Surrogate-model predictions

We ran surrogate HSE06 on a F_i interstitial beside scandium replacing a silicon atom in α-quartz SiO2 and found that its charge-neutral pair binding energy is 1.67 eV.
When substitutional Zn on the Si sublattice beside substitutional Ca on the Si sublattice in diamond cubic Si (space group Fd-3m) is calculated with ML-predicted HSE06, the complex binding energy, Ca_Si(-1) + Zn_Si(-1) → Ca_Si–Zn_Si(-2) is 1.43 eV.
When the Al_Ge-Mn_i pair in germanium is calculated with estimated HSE06, the binding energy, neutral complex from neutral partners is 1.21 eV.
When the Hf_Si-Se_O complex in orthorhombic Si2N2O is calculated with surrogate HSE06, the binding energy when E_F lies at the conduction band's bottom is 0.49 eV.
When the nearest-neighbour configuration of one Ga atom in place of a host Al atom and N occupying one O site in theta-Al2O3 is calculated with surrogate HSE06, the defect-pair binding energy for Ga_Al(0) + N_O(-1) → Ga_Al–N_O(-1) is 0.17 eV.
We ran ML-estimated HSE06 on a complex of a Ca atom occupying an In site and S replacing an O atom in bixbyite In2O3 and found that its Fermi-level-dependent binding energy at the host's own trapped hole's level is 2.34 eV.
When one N atom in an interstitial position in the first coordination shell of an extra Co atom between lattice sites in monoclinic HfO2 is calculated with ML-predicted HSE06, the charge-conserving binding energy for Co_i(+2) + N_i(-1) → Co_i–N_i(+1) is 1.23 eV.
When a nearest-neighbor pair of bromine substituting for silicon and arsenic substituting for silicon in 4H-SiC is calculated with ML-estimated HSE06, the binding energy (positive if they attract) (between neutral defects) is 1.27 eV.
When S on N's site next to Sb on Ga's site in alpha-GaN is calculated with ML-predicted HSE06, the complex binding energy, S_N(+1) + Sb_Ga(+2) + e⁻ → S_N–Sb_Ga(+2) is -1 eV.
We ran ML-HSE06 on Li on the Ge sublattice as a nearest neighbour of H at an interstitial site in rutile GeO2 and found that its binding energy of the neutral pair is 4.32 eV.
When the Fe_Si-Sn_Si complex in beta-Si3N4 is calculated with estimated HSE06, the charge-conserving binding energy for Fe_Si(-2) + Sn_Si(0) → Fe_Si–Sn_Si(-2) is 0.11 eV.
When Sc on the Zr site next to a V_Zr vacancy in HfZrO4 (space group Pc) (an ordered alloy) is calculated with surrogate HSE06, the binding energy of the pair in charge state -1 is 0.32 eV.
We ran surrogate HSE06 on the Cd_Sn-Cl_O complex in alpha-SnO and found that its binding energy for Cd_Sn(-2) + Cl_O(+1) → Cd_Sn–Cl_O(-1) is 0.76 eV.
When an extra, interstitial cobalt atom beside nitrogen at a carbon site in C (space group Fd-3m) is calculated with ML-estimated HSE06, the E_B (neutral) is 2.88 eV.
When the Ga_O-Sn_Ti pair in anatase TiO2 is calculated with estimated HSE06, the energy gain upon Ga_O(+5) + Sn_Ti(0) → Ga_O–Sn_Ti(+5) is 0.15 eV.
When the Mg_Zr-Y_Zr complex in monoclinic ZrO2 is calculated with surrogate HSE06, the binding energy (positive if they attract) (Mg_Zr(+1) + Y_Zr(0) → Mg_Zr–Y_Zr(+1)) is 0.9 eV.